Estimates for ideal, clean interfaces

When P63/mmc Ti2InN(0001) on P42/mnm RuO2(101) is calculated with ML-predicted r2SCAN+rVV10, the ideal work of separation (W_sep) is 5.88 J/m2.

When a ZnWO4(110)/RbAgO(110) junction is calculated with ML-predicted r2SCAN+rVV10, the ideal work of separation (W_sep) is 0.8 J/m2.

When Fm-3m Pb(111) on Fm-3m NdSe(100) is calculated with ML-predicted r2SCAN+rVV10, the ideal work of separation (W_sep) is 0.91 J/m2.

We ran ML-predicted r2SCAN+rVV10 on Pd(001) bonded to Y2SiO5(001) (X2 oxyorthosilicate structure) (remark: this method failed a lab check: a work of adhesion's change between two substrates) and found that its separation work is 1.12 J/m2.

We ran ML-predicted r2SCAN+rVV10 on a Sr3Ti2O7(001)/CuFeO2(01-12) junction and found that its ideal work of separation (W_sep) is 0.87 J/m2.

We ran ML-predicted r2SCAN+rVV10 on a MoN(10-10)/CsPbCl3(100) junction (remark: this method failed a lab check: work of separation) and found that its ideal work of separation (W_sep) is 1.06 J/m2.

When an InS(010)/CaZn2P2(0001) junction is calculated with ML-predicted r2SCAN+rVV10, the ideal work of separation (W_sep) is 0.65 J/m2.

We ran ML-predicted r2SCAN+rVV10 on a Zr2Si(001)/LaSb(100) junction and found that its ideal work of separation (W_sep) is 2.13 J/m2.

When Pm-3n Nb3Pt(110) on Pm-3m TmTl(110) is calculated with ML-predicted r2SCAN+rVV10, the ideal work of separation (W_sep) is 3.27 J/m2.

When a Nb6C5(110)/hexagonal MoTe2(0001) junction is calculated with ML-predicted r2SCAN+rVV10 (remark: this method failed a lab check: work of separation), the ideal work of separation (W_sep) is 1.07 J/m2.

When a LaPt2(100)/cubic ZnS(110) junction is calculated with ML-predicted r2SCAN+rVV10 (remark: this method failed a lab check: work of separation), the ideal work of separation (W_sep) is 1.62 J/m2.

When a ScAl3(110)/TaB(010) junction is calculated with ML-predicted r2SCAN+rVV10, the ideal work of separation (W_sep) is 3.88 J/m2.

We ran ML-predicted r2SCAN+rVV10 on a NiAl(110)/LaOS(201) junction (remark: this method failed a lab check: work of separation) and found that its ideal work of separation (W_sep) is 1.47 J/m2.

When a NbIr3(110)/Hf3Ge(110) junction is calculated with ML-predicted r2SCAN+rVV10, the ideal work of separation (W_sep) is 6.39 J/m2.

We ran ML-predicted r2SCAN+rVV10 on a Nb3B2(111)/IrO2(101) junction and found that its ideal work of separation (W_sep) is 5.03 J/m2.

When a Hf3Al3C5(0001)/TiTc(111) junction is calculated with ML-predicted r2SCAN+rVV10, the ideal work of separation (W_sep) is 3.66 J/m2.